Task: estimate the ML-r2SCAN+SOC result for S14H6F8Ge (C2/c).
Answer: bandgap (r2SCAN, SOC included) 3.1 eV

Q: What does ML-r2SCAN+SOC give for C25H24AgCl8O3P (P1)?
A: The bandgap (r2SCAN, SOC included) is 3.2 eV.

Task: estimate the ML-r2SCAN+SOC result for Li2YScC2 (F-43m).
Answer: bandgap (r2SCAN, SOC included) 0.9 eV

Q: What does ML-r2SCAN+SOC give for HfBr7Cl7O7F4 (P212121)?
A: The bandgap (r2SCAN, SOC included) is 2.0 eV.

Task: estimate the ML-r2SCAN+SOC result for LiNbO3 (lithium metaniobate) (R-3).
Answer: bandgap (r2SCAN, SOC included) 4.4 eV

Task: estimate the ML-r2SCAN+SOC result for C15H17SnTa2O2S (P-1).
Answer: bandgap (r2SCAN, SOC included) 2.4 eV

Q: What does ML-r2SCAN+SOC give for elpasolite Cs2KLuF6?
A: The bandgap (r2SCAN, SOC included) is 7.0 eV.

Q: What does ML-r2SCAN+SOC give for RbH2ICl8 (Cm)?
A: The bandgap (r2SCAN, SOC included) is 2.4 eV.

Task: estimate the ML-r2SCAN+SOC result for Na8HfP4 (Fd-3m).
Answer: bandgap (r2SCAN, SOC included) 1.9 eV

Q: What does ML-r2SCAN+SOC give for SrAs2S4 (Cc)?
A: The bandgap (r2SCAN, SOC included) is 2.0 eV.

Q: What does ML-r2SCAN+SOC give for ordered Mg1.5Zn1.5CrN4 (Pnma)?
A: The bandgap (r2SCAN, SOC included) is 1.2 eV.

Task: estimate the ML-r2SCAN+SOC result for ordered Si1.5Ge1.5AgP (C2).
Answer: bandgap (r2SCAN, SOC included) 0.4 eV